Machine-learning estimates, not calculations

Calculations on PtIn₂ (110) with a Ti₂AlN (0001) overlayer with surrogate r2SCAN+rVV10 yield a work of separation of 3.47 J/m2.
Calculations on Cmcm TaB(010) on Pnnm PtGe2(101) with surrogate r2SCAN+rVV10 yield a work of separation of 4.14 J/m2.
Calculations on P-3m1 MgBr2(0001) on Pn-3m SiC2N4(110) with surrogate r2SCAN+rVV10 yield a work of separation of 0.11 J/m2.
Calculations on Al₂O₃ (100) (β-gallia structure) with a Pt (111) overlayer with surrogate r2SCAN+rVV10 (remark: this method failed a lab check: a work of adhesion's change between two substrates) yield a work of separation of 0.67 J/m2.
With surrogate r2SCAN+rVV10, we obtain for Pm-3m HfRu(110) on P63/mmc Mg(0001) a work of separation of 2.44 J/m2.
With surrogate r2SCAN+rVV10, we obtain for Pm-3m YPd3(100) on Fm-3m KCl(100) (remark: this method failed a lab check: work of separation) a work of separation of 0.45 J/m2.
With surrogate r2SCAN+rVV10, we obtain for LiPb (10-11) with a NiGe (001) overlayer a work of separation of 1.6 J/m2.
With surrogate r2SCAN+rVV10, we obtain for I-42m Ag2ZnSnS4(110) on Pnma CuSbS2(001) a work of separation of 0.64 J/m2.